# ML estimates for real and hypothetical materials (not first-principles results)

When monoclinic K2Sb2O3S [No. 5] is calculated with ML-r2SCAN and r2SCAN+rVV10, the static dielectric constant is 9.2. When the Bi2Te3(0001)/ZnAl2Te4(100) interface is calculated with ML-r2SCAN+rVV10 with HSE06 band edges, the valence offset (film less substrate) is 0.93 eV. We ran ML-HSE06 on monoclinic Na4MnGe2Se6 [No. 5] and found that its estimated band gap is 2.61 eV. When CaO(100) grown on RuGe(100) is calculated with ML-r2SCAN+rVV10 (remark: this method failed a lab check), the work of separation is 1.27 J/m².